Estimated by a model fitted to DFT

- Y2O3 [Ia-3], interstitial Se diffusion, bixbyite, charge 0: ML-predicted HSE06 migration barrier 1.21 eV
- zinc-blende SiGe [F-43m], one H atom in an interstitial position adjacent to As on the Ge sublattice, an ordered alloy: estimated HSE06 reaction energy gain for As_Ge(+1) + H_i(+1) → As_Ge–H_i(+2) -0.34 eV
- zinc-blende ZnTe, one Na atom in an interstitial position immediately neighbouring the Re_Zn substitutional defect: surrogate HSE06 (remark: shallow levels aren't counted) ε(+1/0) referenced to the valence band edge 1.39 eV
- baddeleyite (ZrO2), Sc_Zr-Be_i pair: ML-predicted HSE06 neutral complex dissociation energy 3.84 eV